compound & space group & system & functional & remark & result \\
\hline
(001) Sr8IrPd2 surface & C2/m, monoclinic & - & ML-r2SCAN+rVV10 & - & surface energy 0.42 J/m² \\
BaIn2Te4 & Fddd, orthorhombic & point defect Te_{i}, in the growth that favours it most & ML-r2SCAN+rVV10 with HSE06 band edges & further charges may be stable & formation energy with Fermi level in mid gap 0.88 eV \\
Te2O5 (001) with an Ag (100) overlayer & - & - & ML-r2SCAN+rVV10 & this method failed a lab check & work of separation 0.81 J/m² \\
F-43m BeS(100) on Cmcm Sr3Sn2O7(100) & - & - & ML-r2SCAN+rVV10 with HSE06 band edges & - & valence offset (film less substrate) 1.94 eV \\
KNpTe2 & R-3m, rhombohedral & - & ML-r2SCAN+rVV10 & - & hole mass 0.79 m_e \\
YMgB5O10 & Cmmm, orthorhombic & point defect V_{B} & ML-r2SCAN with HSE06 band edges & further charges may be stable & transition level above valence band (+1/0) 1.50 eV \\
As15Ge14Te71 glass & - & - & an ML model of a learned potential & - & density 5.36 g/cm³ \\
Pb2ZrTiO6 (110) [perovskite (100)] contacted by NdZn (100) & - & - & ML-r2SCAN+rVV10 with HSE06 band edges & this method failed a lab check; 4f levels left out & electron barrier 0.27 eV \\